Surrogate-model predictions

Cmcm Hf3AlN(021) on Pnma HfSi(001) by estimated r2SCAN+rVV10 => work of separation 3.3 J/m^2
C2/c Pd5B2(201) on P-3m1 Ta2C(10-10) by estimated r2SCAN+rVV10 => work of separation 4.9 J/m^2
BiInO3 (110) (Pna21) covered by CuS2 (100) (Pa-3) by estimated r2SCAN+rVV10 (remark: this method failed a lab check: work of separation) => work of separation 0.5 J/m^2
HfS2 (0001) (P-3m1) covered by Mg3Nb6O11 (10-10) (P-3m1) by estimated r2SCAN+rVV10 => work of separation 1.1 J/m^2
AgGaTe2 (101) (I-42d) covered by TaB (010) (Cmcm) by estimated r2SCAN+rVV10 (remark: this method failed a lab check: work of separation) => work of separation 2.7 J/m^2
PtS2 (0001) (P-3m1) covered by Nb2Se (001) (C2/m) by estimated r2SCAN+rVV10 (remark: this method failed a lab check: work of separation) => work of separation 0.7 J/m^2
ZrW2 (110) (Fd-3m) covered by Cr3C (011) (Pnma) by estimated r2SCAN+rVV10 => work of separation 6.6 J/m^2
MgSb2O6 (100) (P42/mnm) covered by ZnTe (110) (F-43m) by estimated r2SCAN+rVV10 => work of separation 0.4 J/m^2
P63/mmc Er(0001) on I-42d CuGaS2(101) by estimated r2SCAN+rVV10 (remark: this method failed a lab check: work of separation) => work of separation 2.8 J/m^2
PdGe (011) (Pnma) covered by Ti5Al2C3 (0001) (R-3m) by estimated r2SCAN+rVV10 => work of separation 3.5 J/m^2
Ta3N5 (001) (Cmcm) covered by CdF2 (110) (Fm-3m) by estimated r2SCAN+rVV10 => work of separation 1.9 J/m^2
Sr3Sn2O7 (100) (Cmcm) covered by CoCr2O4 (100) (Fd-3m) by estimated r2SCAN+rVV10 => work of separation 1.7 J/m^2
CdTe (100) (F-43m) covered by V5Si3 (100) (I4/mcm) by estimated r2SCAN+rVV10 (remark: this method failed a lab check: work of separation) => work of separation 2.2 J/m^2
P42/mnm Ti2N(210) on Im-3m Na(110) by estimated r2SCAN+rVV10 => work of separation 1.1 J/m^2
Cr (111) (Im-3m) covered by Sb2Te (0001) (P-3m1) by estimated r2SCAN+rVV10 => work of separation 2.5 J/m^2
Sr2Nb2O7 (010) (Cmc21) covered by Ba2CaWO6 (110) (I4/m) by estimated r2SCAN+rVV10 => work of separation 0.9 J/m^2